Calculated results with some random noise added

crystal & symmetry & case & method & remark & result \\
\hline
wurtzite GaN & P63mc & Li on the Ga site paired with S replacing a N atom & approximate HSE06 & - & pair binding energy at total charge +1 0.87 eV \\
beta-Si3N4 & - & Al on the Si site & approximate HSE06 & - & transition level above valence band (0/-1) 0.02 eV \\
diamond cubic Si & Fd-3m & In on Si's site next to interstitial Co & approximate HSE06 & at or just beyond a band edge in HSE06 & ε(+1/0) measured down from the conduction band edge 1.44 eV \\
HfZrO4 & Pc & Y-on-Zr substitution and C at a site normally held by O on neighbouring sites, an ordered alloy & approximate HSE06 & - & +2/+1 ionization level above the VBM 2.56 eV \\
BN & F-43m & -4 state of Mg on B moving with a neighbouring V_B, zinc-blende & approximate r2SCAN & The guest and the vacancy have formal charges of one sign, so they may repel, and be kept together only by the definition & hopping barrier for long-range diffusion (in all three dimensions) 3.61 eV \\
4H-SiC & - & B_Si substitution next to substitutional C on the Si sublattice & approximate HSE06 & - & binding energy (positive if they attract) (B_Si(-1) + C_Si(0) → B_Si–C_Si(-1)) -0.08 eV \\
InGaZnO4 & P2/m & nearest-neighbor pair of the Ga vacancy and N replacing an O atom, an ordered alloy & approximate HSE06 & the host may rearrange around N_O–v_Ga(+1); the host may rearrange around N_O–v_Ga(0) & +1/0 ionization level above the VBM 2.03 eV \\
α-Al2O3 & - & C on O's site next to a vacancy of O & approximate HSE06 & C_O–v_O(+5) can rearrange into a lower defect; C_O–v_O(+5) may not be converged; C_O–v_O(+4) may not be converged & transition level below conduction band (+5/+4) 6.83 eV \\
monoclinic HfO2 & - & Ba_Hf-Cu_i complex & approximate HSE06 & - & E(+2/+1) − E_VBM 1.06 eV \\
rutile SnO2 & - & Ga on the Sn sublattice next to In on the Sn sublattice & approximate HSE06 & - & binding energy (positive if they attract) (Ga_Sn(-1) + In_Sn(-1) → Ga_Sn–In_Sn(-2)) 0.28 eV \\
zinc-blende InP & - & complex of Si at a site normally held by In and one P atom in place of a host In atom at nearest-neighbour separation & approximate HSE06 & - & binding energy with pair and constituents neutral 0.14 eV \\
β-Ga2O3 & - & F on O's site next to Li on Ga's site & approximate HSE06 & - & ε(0/-1) − E_V 1.23 eV \\
hexagonal La2O3 & - & nearest-neighbour pair of a single O vacancy and the N_O substitutional defect & approximate HSE06 & the host may rearrange around N_O–v_O(+8); N_O–v_O(+8) may not be converged; N_O–v_O(+7) has rearranged away from the named sites; N_O–v_O(+7) may not be converged; a level of N_O–v_O may be missing & +8/+7 thermodynamic level (from VBM) 0.9 eV \\
anatase TiO2 & - & Y on Ti's site next to interstitial H & approximate HSE06 & - & binding energy of the pair in charge state +1 0.8 eV \\
wurtzite AlN & - & Li on Al's site next to Y on Al's site & approximate HSE06 & - & -1/-2 level below the conduction band minimum 3.56 eV \\
MgO & Fm-3m & interstitial Cr in the +3 charge state, rock-salt, unpaired electrons: 3 & approximate r2SCAN & 1 of the search's elastic bands or relaxations gave no result, which could hide a lower path; In r2SCAN a form with the displaced host atom further from the guest, or the host further rearranged, lies up to 0.8 eV below the lowest compact form & migration barrier (in all three dimensions) 1.44 eV \\